Task: estimate the ML-r2SCAN meta-GGA result for orthorhombic Zr-Zn compound ZrZn2 [Imma].
Answer: mean sound speed 3.46 km/s

Q: What does ML-r2SCAN meta-GGA give for monoclinic copper titanium sulfide CuTi6S12 [C2/m]?
A: The mean sound speed is 3.41 km/s.

Task: estimate the ML-r2SCAN meta-GGA result for tetragonal Ca-Zn-Ir-Sn compound Ca2ZnIr3Sn4 [P-4m2].
Answer: mean sound speed 1.58 km/s

Q: What does ML-r2SCAN meta-GGA give for rhombohedral Y-Cr-Rh compound Y2CrRh3 [R-3m]?
A: The mean sound speed is 2.80 km/s.

Q: What does ML-r2SCAN meta-GGA give for tetragonal calcium oxide CaO2 [I4/mmm]?
A: The mean sound speed is 4.49 km/s.

Task: estimate the ML-r2SCAN+U result for monoclinic tin vanadium oxide SnV2O6 [Cm].
Answer: mean sound speed 4.05 km/s

Task: estimate the ML-r2SCAN meta-GGA result for ScNiPdCu [F-43m].
Answer: mean sound speed 2.06 km/s

Q: What does ML-r2SCAN meta-GGA give for hexagonal titanium zinc aluminum carbide Ti4ZnAlC2 [P-6m2]?
A: The mean sound speed is 5.00 km/s.

Task: estimate the ML-r2SCAN meta-GGA result for NdCrS3 [Pnma].
Answer: mean sound speed 3.63 km/s

Task: estimate the ML-r2SCAN meta-GGA result for NaInO2 [P63/mmc].
Answer: mean sound speed 3.56 km/s

Q: What does ML-r2SCAN meta-GGA give for cubic manganese indium nitride Mn3InN [Pm-3m]?
A: The mean sound speed is 3.32 km/s.

Task: estimate the ML-r2SCAN+U result for rhombohedral zinc manganese iron oxide Zn3MnFe8O16 [R3m].
Answer: mean sound speed 4.14 km/s

Task: estimate the ML-r2SCAN meta-GGA result for tetragonal yttrium palladium silicide YPd5Si [P4/mmm].
Answer: mean sound speed 2.83 km/s

Task: estimate the ML-r2SCAN+rVV10 result for monoclinic LaTe2O5Br [P21/m].
Answer: mean sound speed 2.19 km/s

Task: estimate the ML-r2SCAN meta-GGA result for FeCoRuSi [F-43m].
Answer: mean sound speed 3.91 km/s

Q: What does ML-r2SCAN meta-GGA give for HfRu2RhIn2 [P4/mmm]?
A: The mean sound speed is 3.09 km/s.

Task: estimate the ML-r2SCAN meta-GGA result for tetragonal Zr4AsSe3 [I4/mmm].
Answer: mean sound speed 2.93 km/s

Q: What does ML-r2SCAN meta-GGA give for Y3Mg6ZnNi2Au12 [R-3m]?
A: The mean sound speed is 1.83 km/s.

Task: estimate the ML-r2SCAN meta-GGA result for tetragonal Zr-Pt-Au compound ZrPtAu5 [P4/mmm].
Answer: mean sound speed 1.66 km/s

Task: estimate the ML-r2SCAN meta-GGA result for SrMg2InAs [I4mm].
Answer: mean sound speed 2.69 km/s

Q: What does ML-r2SCAN meta-GGA give for hexagonal W4Cu4Zn7CaO24 [P63mc]?
A: The mean sound speed is 3.27 km/s.

Q: What does ML-r2SCAN meta-GGA give for La5Ga4Os [P4/mmm]?
A: The mean sound speed is 2.09 km/s.

Q: What does ML-r2SCAN meta-GGA give for Rh2In2Ga [P4/mbm]?
A: The mean sound speed is 2.57 km/s.

Task: estimate the ML-r2SCAN meta-GGA result for orthorhombic Hf-Zr-Sc compound Hf2Zr15Sc9 [Aea2].
Answer: mean sound speed 3.00 km/s

Task: estimate the ML-r2SCAN meta-GGA result for orthorhombic Sc-Pd-In compound Sc6PdIn5 [Cmmm].
Answer: mean sound speed 2.54 km/s

Q: What does ML-r2SCAN+rVV10 give for monoclinic C4H12N14O2 [P21/c]?
A: The mean sound speed is 2.43 km/s.

Task: estimate the ML-r2SCAN+U result for monoclinic CuNiH6CN2O4 [Cm].
Answer: mean sound speed 2.69 km/s

Task: estimate the ML-r2SCAN meta-GGA result for orthorhombic Ti-Mg-Pt-In compound Ti3Mg2Pt3In [Amm2].
Answer: mean sound speed 2.74 km/s

Q: What does ML-r2SCAN+U give for monoclinic Sr2Fe3As5Pb2O20 [Cc]?
A: The mean sound speed is 2.96 km/s.

Q: What does ML-r2SCAN meta-GGA give for orthorhombic VAg5Te4F2 [Amm2]?
A: The mean sound speed is 1.207 km/s.

Task: estimate the ML-r2SCAN+rVV10 result for rhombohedral Si2Bi3 [R-3c].
Answer: mean sound speed 1.54 km/s

Q: What does ML-r2SCAN+rVV10 give for cubic aluminum bismuth arsenide Al4Bi3As [P-43m]?
A: The mean sound speed is 2.51 km/s.